Surrogate-model predictions for materials that may not exist (not first-principles results)

| formula | functional | remark | electron barrier from the first layer into the second [eV] |
|---|---|---|---|
| Ge/InₓAl₁₋ₓAs (x = 0.6875) heterostructure, (001) orientation, at the in-plane lattice constant of InP | ML-HSE06 + SOC | this method failed a lab check | 0.12 |
| ZnₓCd₁₋ₓSe (x = 0.5)/ZnₓMg₁₋ₓSe (x = 0.5625) heterostructure, (001) orientation, at the in-plane lattice constant of Zn₀.₈₇₅Cd₀.₁₂₅Se | ML-HSE06 + SOC | this method failed a lab check | 0.63 |
| Al₀.₂₅Ga₀.₇₅As₀.₈₇₅Sb₀.₁₂₅/InₓGa₁₋ₓP (x = 0.875) heterostructure, (110) orientation, at the in-plane lattice constant of GaP | ML-HSE06 + SOC | this method failed a lab check | -0.23 |
| ZnₓMg₁₋ₓSe (x = 0.75)/InₓAl₁₋ₓP (x = 0.5) heterostructure, (001) orientation, at the in-plane lattice constant of InAs | ML-HSE06 + SOC | this method failed a lab check | -0.01 |
| Ge/Si0.46875Ge0.53125 on GaAs(001) | ML-HSE06 + SOC | this method failed a lab check | -0.24 |
| InₓGa₁₋ₓAs (x = 0.875)/In₀.₆₂₅Ga₀.₃₇₅As₀.₄₃₇₅Sb₀.₅₆₂₅ heterostructure, (001) orientation, at the in-plane lattice constant of GaAs | ML-HSE06 + SOC | this method failed a lab check | 0.36 |
| AlₓGa₁₋ₓP (x = 0.5625)/AlP heterostructure, (001) orientation, at the in-plane lattice constant of InP | ML-HSE06 + SOC | this method failed a lab check | -0.09 |
| In0.25Ga0.75N/In0.1875Al0.8125N on GaN(0001) | ML-HSE06 + SOC | this method failed a lab check | 1.01 |
| AlP/Al0.5625Ga0.4375As on AlP(110) | ML-HSE06 + SOC | this method failed a lab check | 0.21 |
| AlAs/AlₓGa₁₋ₓAs (x = 0.375) heterostructure, (001) orientation, at the in-plane lattice constant of InP | ML-HSE06 + SOC | this method failed a lab check | -0.03 |
| Al₀.₈₁₂₅Ga₀.₁₈₇₅As₀.₉₃₇₅Sb₀.₀₆₂₅/AlAs₁₋ₓPₓ (x = 0.625) heterostructure, (001) orientation, at the in-plane lattice constant of GaAs | ML-HSE06 + SOC | this method failed a lab check | -0.37 |
| In0.8125Ga0.1875As/In0.25Ga0.75As0.25Sb0.75 on InP(001) | ML-HSE06 + SOC | this method failed a lab check | 0.66 |
| InₓGa₁₋ₓP (x = 0.8125)/GaAs₁₋ₓSbₓ (x = 0.6875) heterostructure, (001) orientation, at the in-plane lattice constant of GaAs | ML-HSE06 + SOC | this method failed a lab check | 0.25 |
| GaAs₁₋ₓPₓ (x = 0.8125)/Al₀.₄₃₇₅Ga₀.₅₆₂₅As₀.₉₃₇₅Sb₀.₀₆₂₅ heterostructure, (001) orientation, at the in-plane lattice constant of InP | ML-HSE06 + SOC | this method failed a lab check | 0.24 |
| InₓGa₁₋ₓAs (x = 0.5)/MgSe heterostructure, (001) orientation, at the in-plane lattice constant of InP | ML-HSE06 + SOC | this method failed a lab check | 1.02 |
| Al₀.₁₂₅Ga₀.₈₇₅As₀.₅₆₂₅Sb₀.₄₃₇₅/GaAs heterostructure, (001) orientation, at the in-plane lattice constant of InP | ML-HSE06 + SOC | this method failed a lab check | -0.30 |
| InₓGa₁₋ₓAs (x = 0.4375)/InₓGa₁₋ₓAs (x = 0.375) heterostructure, (001) orientation, at the in-plane lattice constant of InP | ML-HSE06 + SOC | this method failed a lab check | 0.00 |
| ZnₓCd₁₋ₓSe (x = 0.375)/InₓAl₁₋ₓAs (x = 0.625) heterostructure, (001) orientation, at the in-plane lattice constant of In₀.₅Al₀.₅P | ML-HSE06 + SOC | this method failed a lab check | 0.36 |
| Cd₀.₆₂₅Mg₀.₃₇₅S₀.₇₅Te₀.₂₅/InₓAl₁₋ₓSb (x = 0.1875) heterostructure, (001) orientation, at the in-plane lattice constant of In₀.₁₈₇₅Al₀.₈₁₂₅As₀.₁₈₇₅Sb₀.₈₁₂₅ | ML-HSE06 + SOC | this method failed a lab check | 0.90 |
| In0.375Ga0.625As/Al0.4375Ga0.5625As on Si0.875Sn0.125(001) | ML-HSE06 + SOC | this method failed a lab check | 0.66 |
| Al0.5Ga0.5As0.8125P0.1875/In0.3125Al0.5Ga0.1875As on AlAs0.9375P0.0625(001) | ML-HSE06 + SOC | this method failed a lab check | -0.09 |
| CdS₀.₅₆₂₅Se₀.₃₁₂₅Te₀.₁₂₅/In₀.₈₇₅Ga₀.₁₂₅As₀.₈₇₅Sb₀.₁₂₅ heterostructure, (001) orientation, at the in-plane lattice constant of ZnTe | ML-HSE06 + SOC | this method failed a lab check | -0.36 |
| InₓGa₁₋ₓP (x = 0.5625)/MgS₁₋ₓSeₓ (x = 0.3125) heterostructure, (001) orientation, at the in-plane lattice constant of MgS₀.₇₅Te₀.₂₅ | ML-HSE06 + SOC | this method failed a lab check | 0.66 |
| CdTe/CdS₀.₁₈₇₅Se₀.₁₂₅Te₀.₆₈₇₅ heterostructure, (001) orientation, at the in-plane lattice constant of CdTe | ML-HSE06 + SOC | this method failed a lab check | -0.30 |
| GaP/GaP heterostructure, (110) orientation, at the in-plane lattice constant of GaP | ML-HSE06 + SOC | this method failed a lab check | 0.00 |
| InₓGa₁₋ₓAs (x = 0.5625)/In₀.₀₆₂₅Al₀.₉₃₇₅As₀.₅₆₂₅Sb₀.₄₃₇₅ heterostructure, (001) orientation, at the in-plane lattice constant of GaSb | ML-HSE06 + SOC | this method failed a lab check | 0.99 |
| Al₀.₃₇₅Ga₀.₆₂₅As₀.₆₈₇₅P₀.₃₁₂₅/GaAs₁₋ₓSbₓ (x = 0.4375) heterostructure, (001) orientation, at the in-plane lattice constant of In₀.₁₂₅Al₀.₈₇₅P | ML-HSE06 + SOC | this method failed a lab check | -0.11 |
| InₓAl₁₋ₓP (x = 0.9375)/Si₁₋ₓGeₓ (x = 0.875) heterostructure, (001) orientation, at the in-plane lattice constant of GaAs | ML-HSE06 + SOC | this method failed a lab check | 0.04 |
| Al₀.₁₈₇₅Ga₀.₈₁₂₅As₀.₀₆₂₅P₀.₉₃₇₅/Si₁₋ₓGeₓ (x = 0.4375) heterostructure, (001) orientation, at the in-plane lattice constant of Si | ML-HSE06 + SOC | this method failed a lab check | -0.19 |
| Al0.1875Ga0.8125As/Ge on Ge(001) | ML-HSE06 + SOC | this method failed a lab check | -0.08 |
| Zn0.5625Cd0.4375Se/Al0.875Ga0.125As0.6875Sb0.3125 on Zn0.625Cd0.375Se(001) | ML-HSE06 + SOC | this method failed a lab check | 0.71 |
| In₀.₁₈₇₅Ga₀.₈₁₂₅As₀.₃₁₂₅Sb₀.₆₈₇₅/AlₓGa₁₋ₓSb (x = 0.1875) heterostructure, (110) orientation, at the in-plane lattice constant of InAs | ML-HSE06 + SOC | this method failed a lab check | 0.59 |